Estimated by a model fitted to DFT

Formula	Functional	Remark	Result
dysprosium (10-10) deposited on dicobalt silicide (101)	ML-r2SCAN+rVV10	-	ideal work of separation (W_sep) 3.89 J m-2
calcium cyanamide (01-12) deposited on magnesium germanium nitride (010)	ML-r2SCAN+rVV10	-	ideal work of separation (W_sep) 0.93 J m-2
Co2AlSi2 (0001) deposited on aluminum arsenide (111)A	ML-r2SCAN+rVV10	this method failed a lab check: work of separation	ideal work of separation (W_sep) 1.69 J m-2
ruthenium aluminide (110) on top of Sr-terminated orthorhombic perovskite-type strontium hafnate (010)	ML-r2SCAN+rVV10	this method failed a lab check: a work of adhesion's change between two substrates	separation work 0.95 J m-2
pentatantalum trisilicide (110) deposited on TmAu (111)	ML-r2SCAN+rVV10	-	ideal work of separation (W_sep) 3.19 J m-2
molybdenum (110) on top of monoclinic tungsten trioxide-type tungsten trioxide (010)	ML-r2SCAN+rVV10	this method failed a lab check: a work of adhesion's change between two substrates	separation work 1.95 J m-2
Fm-3m ScSe(100) on I-42d CdSnAs2(100)	ML-r2SCAN+rVV10	this method failed a lab check: work of separation	ideal work of separation (W_sep) 0.68 J m-2
P-3m1 TiSe2(0001) on P4/nmm TaMoN(001)	ML-r2SCAN+rVV10	-	ideal work of separation (W_sep) 1.39 J m-2
Im-3m W(110) on R-3m KLaS2(0001)	ML-r2SCAN+rVV10	this method failed a lab check: work of separation	ideal work of separation (W_sep) 0.33 J m-2
Pm-3m ScPt3(111) on Fm-3m Rh(100)	ML-r2SCAN+rVV10	-	ideal work of separation (W_sep) 4.34 J m-2
titanium nitride (001) on top of titanium disilicide (010) (C54 type)	ML-r2SCAN+rVV10	this method has passed no lab check, and failed one on pairs that react	separation work 1.6 J m-2
tantalum trisulfide (10-1) deposited on tin (101)	ML-r2SCAN+rVV10	-	ideal work of separation (W_sep) 0.4 J m-2
titanium diboride (10-12) deposited on hafnium (10-10)	ML-r2SCAN+rVV10	-	ideal work of separation (W_sep) 4.97 J m-2
trinickel phosphide (110) deposited on LuNiSb (100)	ML-r2SCAN+rVV10	this method failed a lab check: work of separation	ideal work of separation (W_sep) 2.47 J m-2
aluminum diboride (10-11) deposited on titanium diboride (10-11)	ML-r2SCAN+rVV10	-	ideal work of separation (W_sep) 4.88 J m-2
monoclinic molybdenum dioxide (010) deposited on yttrium hexaboride (111)	ML-r2SCAN+rVV10	-	ideal work of separation (W_sep) 2.17 J m-2
palladium (100) deposited on cubic zinc sulfide (100)	ML-r2SCAN+rVV10	this method failed a lab check: work of separation	ideal work of separation (W_sep) 2.29 J m-2
Nb6C5 (11-1) deposited on Ir3Si4 (100)	ML-r2SCAN+rVV10	-	ideal work of separation (W_sep) 3.65 J m-2
niobium diantimonide (10-1) deposited on c-BN (100)	ML-r2SCAN+rVV10	this method failed a lab check: work of separation	ideal work of separation (W_sep) 0.94 J m-2
calcium (111) on top of titanium disilicide (010) (C54 type)	ML-r2SCAN+rVV10	this method has passed no lab check, and failed one on pairs that react	separation work 2.03 J m-2
nickel (100) deposited on cesium fluoride (100)	ML-r2SCAN+rVV10	this method failed a lab check: work of separation	ideal work of separation (W_sep) 0.34 J m-2
aluminum (110) deposited on LuMg (100)	ML-r2SCAN+rVV10	-	ideal work of separation (W_sep) 2.76 J m-2
CuAu (101) on top of TiAl-terminated antiperovskite-type Ti3AlC (001)	ML-r2SCAN+rVV10	this method has passed no lab check, and failed one on pairs that react	separation work 2.97 J m-2
strontium (001) on top of alumina (11−20) (corundum type)	ML-r2SCAN+rVV10	this method failed a lab check: a work of adhesion's change between two substrates	separation work 1.32 J m-2
rubidium oxide (100) deposited on CZTS (100)	ML-r2SCAN+rVV10	-	ideal work of separation (W_sep) 0.66 J m-2
technetium (0001) deposited on BaPd (010)	ML-r2SCAN+rVV10	-	ideal work of separation (W_sep) 1.92 J m-2
P-43m Cu3TaSe4(100) on R-3m NaYS2(10-14)	ML-r2SCAN+rVV10	-	ideal work of separation (W_sep) 0.86 J m-2
Zr(0001) on Ti-ended Ti2SnC(0001) (211 MAX structure)	ML-r2SCAN+rVV10	this method has passed no lab check, and failed one on pairs that react	separation work 3.92 J m-2
Ta6S (100) deposited on nickel arsenide (10-10)	ML-r2SCAN+rVV10	-	ideal work of separation (W_sep) 2.93 J m-2
Fm-3m YSb(100) on P21/m ZrS3(001)	ML-r2SCAN+rVV10	this method failed a lab check: work of separation	ideal work of separation (W_sep) 0.38 J m-2
lanthanum (111) on top of zirconia (111) (baddeleyite type)	ML-r2SCAN+rVV10	this method failed a lab check: a work of adhesion's change between two substrates	separation work 1.6 J m-2
mercuric fluoride (100) deposited on zinc tin phosphide (100)	ML-r2SCAN+rVV10	-	ideal work of separation (W_sep) 2.48 J m-2